Surrogate-model predictions for known or invented materials

We ran ML-r2SCAN on Mn4Cu2IrRu [P-3m1] and found that its Re εr at 633 nm wavelength is -1.

When Tb₅Al₃CrNi₆Ru [I4/mmm, No. 139] is calculated with ML-r2SCAN, the Re εr at 633 nm wavelength is -2.

When Al3CoNi2Pd6 [Pmma] is calculated with ML-r2SCAN, the Re εr at 633 nm wavelength is -9.

When WMo₃Te₄S₄ [P-6m2, No. 187] is calculated with ML-r²SCAN+rVV10, the Re εr at 633 nm wavelength is 17.

When Ca₃Cu₈Sn₄ [P-4m2, No. 115] is calculated with ML-r2SCAN, the Re εr at 633 nm wavelength is -7.

We ran ML-r²SCAN+rVV10 on Th₉Bi₁₀Sb₆As₁₀ [Ama2, No. 40] and found that its Re εr at 633 nm wavelength is 10.

When Ba₂PdN₂ [C2/m, No. 12] is calculated with ML-r²SCAN+rVV10, the Re εr at 633 nm wavelength is 7.

We ran ML-r2SCAN on Ba₃Ru₂Pd₇ [I4/mmm, No. 139] and found that its Re εr at 633 nm wavelength is 2.

We ran ML-r2SCAN on Ta₂Co₂Au [P4/mbm, No. 127] and found that its Re εr at 633 nm wavelength is 11.

We ran ML-r2SCAN on MnRhZn4 [F-43m] and found that its Re εr at 633 nm wavelength is 7.

We ran ML-r2SCAN on Ca10Si2Au3 [Imm2] and found that its Re εr at 633 nm wavelength is -2.

We ran ML-r2SCAN on type-II clathrate RbNa₂Ge₁₇ and found that its Re εr at 633 nm wavelength is 12.

We ran ML-r2SCAN on La₄SrCu [P4/mmm, No. 123] and found that its Re εr at 633 nm wavelength is -9.

We ran ML-r2SCAN on ZrFeB₄ [Cmmm, No. 65] and found that its Re εr at 633 nm wavelength is 6.

When TaCo2Mo [P4/mmm] is calculated with ML-r2SCAN, the Re εr at 633 nm wavelength is 5.

We ran ML-r2SCAN on V₆ZnGe [I4/mmm, No. 139] and found that its Re εr at 633 nm wavelength is 5.